AsSeCl in P3m1, No. 156 by ML-r2SCAN+rVV10 -> hole mass (along c) 0.6 m_e
Cs2K10Rb3Br5Cl10 in Cm, No. 8 by ML-r2SCAN+rVV10 -> hole mass (along c) 8 m_e
RaSr2La6O12 in P-6, No. 174 by ML-r2SCAN -> hole mass (along c) 4 m_e
AgNaSnO3 in C2/c, No. 15 by ML-r2SCAN -> hole mass (along c) 1.9 m_e